Machine-learning estimates, not calculations

With ML-estimated HSE06 hybrid DFT, we obtain for the (C_i–Na_i) defect complex in quartz (silica) [P3221] a binding energy (positive if they attract) (Fermi level at the conduction band's bottom) of 1.43 eV.

Calculations on the (Ga_N–Be_i) defect complex in w-aluminum nitride with surrogate HSE06 hybrid DFT yield a binding energy (positive if they attract) (Fermi level at mid-gap) of 1.58 eV.

Calculations on migration of the Ti_Si–V_Si pair in 4H-silicon carbide (q = -2) with estimated r2SCAN meta-GGA yield a migration barrier of 3.94 eV.

With ML-estimated r2SCAN meta-GGA, we obtain for Au interstitial migration in orthorhombic yttrium fluoride (q = +3) a migration barrier of 1.94 eV.

Calculations on In on Al's site next to Ni on Al's site in theta-Al2O3 [C2/m] with surrogate HSE06 hybrid DFT yield a binding energy (positive if they attract) (In_Al(0) + Ni_Al(0) → In_Al–Ni_Al(0)) of 0.02 eV.

Calculations on Re migration by the interstitial mechanism in HfO2 [Pca21] (polar orthorhombic, charge +2) with estimated HSE06 hybrid DFT yield a migration barrier of 3 eV.

With estimated HSE06 hybrid DFT, we obtain for the (Fe_Ga–Si_O) defect complex in beta-gallium(III) oxide [C2/m] a binding energy (positive if they attract) (Fe_Ga(0) + Si_O(0) → Fe_Ga–Si_O(0)) of 0.34 eV.

With surrogate HSE06 hybrid DFT, we obtain for the (Ca_Ga–Lu_Ga) defect complex in hexagonal gallium nitride (remark: shallow levels aren't counted) a transition level below conduction band (+1/0) of 3.1 eV.